Surrogate-model predictions

## MoS2 (P63/mmc), Ni(i) carrying total charge +1, bulk 2H
estimated HSE06 results
migration barrier: 0.63 eV

## germanium, Ga_Ge substitutional defect with a single Zn atom replacing Ge as its nearest neighbour
estimated HSE06 results
remark: shallow levels aren't counted
distance of the -1/-2 level below the conduction band: 0.48 eV

## CaF2 (Fm-3m), Ni_Ca substitutional defect with one C atom in place of a host F atom as its nearest neighbour
surrogate HSE06 results
pair binding energy at total charge -2: 1.87 eV

## zinc-blende ZnS, C_i interstitial beside phosphorus substituting for zinc
surrogate HSE06 results
complex binding energy, P_Zn(+1) + C_i(0) → P_Zn–C_i(+1): 1.43 eV

## rutile GeO2 (P42/mnm), Ca on Ge's site next to Fe on Ge's site
ML-HSE06 results
fixed-charge binding energy for Ca_Ge(0) + Fe_Ge(0) → Ca_Ge–Fe_Ge(0): 1.18 eV

## monoclinic HfO2, Sr atom occupying a Hf site beside substitutional Be on the Hf sublattice
ML-HSE06 results
binding energy (positive if they attract) (Fermi level at the conduction band's bottom): -0.15 eV

## C (Fd-3m), O_i in the -2 charge state, diamond-cubic
ML-predicted HSE06 results
long-range migration barrier: 2.47 eV

## Hf0.5Zr0.5O2 in hafnia's polar orthorhombic form, with Hf and Zr in alternate (001) planes, In replacing a Hf atom next to an Y_Hf substitution
ML-predicted HSE06 results
defect-pair binding energy for In_Hf(+1) + Y_Hf(0) → In_Hf–Y_Hf(+1): 0.84 eV

## GaSb (F-43m), interstitial Zr atom in the +2 charge state, zinc-blende
ML-predicted HSE06 results
migration energy: 1.68 eV

## SiGe, ordered as zinc blende (the real alloy is random), complex of a Fe_Si substitution and a V_Si vacancy
surrogate HSE06 results
remark: shallow levels aren't counted
position of the +1/0 level above the VBM: 0.09 eV

## fluorite-type NiSi2, Sn(Si) diffusing via V(Si)
ML-predicted r2SCAN results
rate-limiting migration barrier: 1.84 eV

## rhombohedral perovskite LaAlO3, first-neighbour pair formed by the Al monovacancy and the Li_i defect
ML-predicted HSE06 results
remark: shallow levels aren't counted
E(0/-2) − E_VBM: 1 eV

## sapphire (Al2O3), Be_Al-F_O pair
ML-HSE06 results
energy gain upon Be_Al(-1) + F_O(+1) → Be_Al–F_O(0): 1.02 eV

## wurtzite GaN (P63mc), complex of one C atom in place of a host Ga atom and Cu at a site normally held by Ga at nearest-neighbour separation
estimated HSE06 results
remark: shallow levels aren't counted
depth of the 0/-1 level below the CBM: 1.68 eV

## 4H-SiC, F_C substitution beside a Ca_C substitution
ML-predicted HSE06 results
binding energy in the neutral charge state: 3.85 eV

## GaAs, +2 state of interstitially diffusing Ta, zinc-blende
surrogate r2SCAN results
diffusion barrier: 1.9 eV